# Estimates from a network trained on simulations for materials that may not exist (not first-principles results)

Calculations on amorphous Fe86Zr6Ni4B4 with ML-r2SCAN meta-GGA (remark: a learned potential made the glass; the modulus is about 15% above a fully relaxed glass's) yield a Young's modulus of 138 GPa. Calculations on amorphous S6Sb24Se45Te25 with ML-r2SCAN+rVV10 (remark: a learned potential made the glass) yield a Young's modulus of 19.3 GPa.